ML-r2SCAN+rVV10 gives Rb2MnS3 in No. 64 (remark: without LO-TO splitting) a highest zone-center phonon frequency of 420 cm-1. ML-r2SCAN+rVV10 predicts that Pb5SnCl12 in C2/m has a predicted band gap of 2.86 eV. ML-DFT-r2SCAN predicts that Li7MnF30 in P1 has a mean electron effective mass of 10.0 m_e. ML-r2SCAN+rVV10 with HSE06 band edges gives Cmcm ScGe(001) on P63/mmc MoSe2(0001), fit 2 (remark: this method failed a lab check) an electron barrier of 0.31 eV. ML-r2SCAN+rVV10 with HSE06 band edges predicts that the cubic TaN (100)/GeS2 (001) contact (remark: this method failed a lab check) has an electron barrier of 1.32 eV. ML-DFT-r2SCAN gives the (221) surface of Mg3Ni2Bi4Pd9 in P4/mbm a work function of 4.21 eV. ML-r2SCAN+rVV10 predicts that amorphous Te0.44Ge0.26As0.19S0.11 (remark: a learned potential made the glass) has a density of 4.96 g/cm³. ML-r2SCAN+rVV10 gives a film of Sn (110) on ScAl3N4 (010) [wurtzite (11-20)] (remark: this method failed a lab check) a work of separation of 1.06 J/m².